Surrogate-model predictions for real and hypothetical materials (not calculations)

ML-r2SCAN with HSE06 band edges run on orthorhombic NiBaO₂ [Cmcm], Hᵢ center, in the growth regime where the defect forms most readily (remark: further charges may be stable) finished: midgap formation energy = 1.22 eV
ML-r2SCAN+rVV10 with HSE06 band edges run on orthorhombic Hg₆Cd₃ZnMg₂S₁₂ [Fmm2], Li_Mg center, in the growth regime where the defect forms most readily (remark: further charges may be stable) finished: midgap formation energy = 0.30 eV
ML-r2SCAN with HSE06 band edges run on Ca3AlP3 [Pnma], Hg on P's site, in the growth that favours it most (remark: further charges may be stable) finished: midgap formation energy = 1.33 eV
ML-r2SCAN+rVV10 with HSE06 band edges run on trigonal Cr₂B₉P₁₃ [P3m1], V_B center, in the growth regime where the defect forms most readily (remark: further charges may be stable) finished: midgap formation energy = 2.35 eV
ML-r2SCAN with HSE06 band edges run on orthorhombic Zn₂BeNa₃P₃ [Cmcm], Hᵢ center, in the growth regime where the defect forms most readily (remark: further charges may be stable) finished: midgap formation energy = 1.53 eV
ML-r2SCAN with HSE06 band edges run on BaCrO2Cl [Cmcm], F on O's site, in the growth that favours it most (remark: further charges may be stable) finished: midgap formation energy = 1.07 eV
ML-r2SCAN with HSE06 band edges run on ZnFe2GeN4 [Pmn21], Zn vacancy, in the growth that favours it most (remark: further charges may be stable) finished: midgap formation energy = 3.56 eV
an ML model of the study of a defect (r2SCAN, against HSE06's band edges) run on GeSi7 [P-43m], interstitial H (remark: further charges may be stable) finished: energy of formation of the defect with the Fermi energy at the gap centre, in the growth limit that favours it = 2.05 eV
an ML model of the study of a defect (r2SCAN, against HSE06's band edges) run on Al4SnO8 [C2/m], interstitial Al (remark: further charges may be stable) finished: energy of formation of the defect with the Fermi energy at the gap centre, in the growth limit that favours it = 2.41 eV
an ML model of the study of a defect (r2SCAN, against HSE06's band edges, with one trapped carrier's self-interaction removed) run on Bi2Ge3O9 [P63/m], P on Ge's site (remark: further charges may be stable) finished: energy of formation of the defect with the Fermi energy at the gap centre, in the growth limit that favours it = 0.07 eV
ML-r2SCAN with HSE06 band edges run on tetragonal lanthanum copper oxysulfide [P4/nmm], Sc_La center, in the growth regime where the defect forms most readily (remark: further charges may be stable) finished: midgap formation energy = 0.86 eV
an ML model of the study of a defect (r2SCAN+rVV10, against HSE06's band edges) run on rhombohedral AuYS₂ [R3̄m], P_S center (remark: further charges may be stable) finished: energy of formation of the defect with the Fermi energy at the gap centre, in the growth limit that favours it = 2.83 eV
ML-r2SCAN with HSE06 band edges run on Ga2AsP [P-4m2], interstitial H, in the growth that favours it most (remark: further charges may be stable) finished: midgap formation energy = 2.20 eV
ML-r2SCAN with HSE06 band edges run on orthorhombic aluminum tantalate [Pbcn], Br_O center, in the growth regime where the defect forms most readily (remark: further charges may be stable) finished: midgap formation energy = 1.92 eV
ML-r2SCAN+rVV10 with HSE06 band edges run on rhombohedral SnGeTe₂ [R3m], Ni_Sn center, in the growth regime where the defect forms most readily (remark: further charges may be stable) finished: midgap formation energy = 0.70 eV
ML-r2SCAN with HSE06 band edges run on tetragonal InY₃Te₆ [I4₁/amd], F_Te center, in the growth regime where the defect forms most readily (remark: further charges may be stable) finished: midgap formation energy = 1.18 eV
an ML model of the study of a defect (r2SCAN, against HSE06's band edges) run on YOF [R-3m], interstitial H (remark: further charges may be stable) finished: energy of formation of the defect with the Fermi energy at the gap centre, in the growth limit that favours it = 1.58 eV
ML-r2SCAN with HSE06 band edges run on rhombohedral TiRh₂CaO₆ [R3], Al_Ti center, in the growth regime where the defect forms most readily (remark: further charges may be stable) finished: midgap formation energy = 0.07 eV
ML-r2SCAN with HSE06 band edges run on triclinic IrSi₃P₂ [P1], S_P center, in the growth regime where the defect forms most readily (remark: further charges may be stable) finished: midgap formation energy = 0.58 eV
ML-r2SCAN with HSE06 band edges run on CuZn2InSe4 [I-42m], In on Zn's site, in the growth that favours it most (remark: further charges may be stable) finished: midgap formation energy = 0.02 eV
ML-r2SCAN+rVV10 with HSE06 band edges run on monoclinic AgCeNaS₃ [P2₁/m], Hᵢ center, in the growth regime where the defect forms most readily (remark: further charges may be stable) finished: midgap formation energy = 0.88 eV
ML-r2SCAN with HSE06 band edges run on monoclinic Ga₂SrGe₂O₈ [P2₁/c], K_Sr center, in the growth regime where the defect forms most readily (remark: further charges may be stable) finished: midgap formation energy = 1.23 eV
ML-r2SCAN with HSE06 band edges run on cubic MoZnSr₂O₆, Mo_Zn center, in the growth regime where the defect forms most readily (remark: further charges may be stable) finished: midgap formation energy = -2.72 eV
ML-r2SCAN with HSE06 band edges run on BaAgSeF [P4/nmm], Sb on Se's site, in the growth that favours it most (remark: further charges may be stable) finished: midgap formation energy = 1.99 eV